Values estimated by a neural network for materials that may not exist (not first-principles results):

[ML-r2SCAN meta-GGA] La7Cu3 (P63mc): interband contribution to ε_2 at 5 eV = 4.84
[ML-r2SCAN meta-GGA] Mn4CuSi (Pc): interband contribution to ε_2 at 5 eV = 8.47
[ML-r2SCAN meta-GGA] Zr10Po3Mo3P4Pd3 (P4/mmm): interband contribution to ε_2 at 5 eV = 10.3
[ML-r2SCAN meta-GGA] Hf3Zn3Ir (Cmcm): interband contribution to ε_2 at 5 eV = 10.1
[ML-r2SCAN meta-GGA] Zr4RhGe (I422): interband contribution to ε_2 at 5 eV = 9.6
[ML-r2SCAN meta-GGA] Ni4Zn3Ga2 (R3m): interband contribution to ε_2 at 5 eV = 9.9
[ML-r2SCAN meta-GGA] O5LaZn4 (P4/mmm): interband contribution to ε_2 at 5 eV = 2.56
[ML-r2SCAN meta-GGA] Fe6NiAu (Pmmm): interband contribution to ε_2 at 5 eV = 5.70
[ML-r2SCAN meta-GGA] Pd5InAs (P4/mmm): interband contribution to ε_2 at 5 eV = 5.45
[ML-r2SCAN meta-GGA] YPtBC (P4/nmm): interband contribution to ε_2 at 5 eV = 6.48
[ML-r2SCAN+rVV10] Sr3LaY3As8 (R-3m): interband contribution to ε_2 at 5 eV = 8.18
[ML-r2SCAN meta-GGA] Y2ScTaB6W2 (P-1): interband contribution to ε_2 at 5 eV = 9.9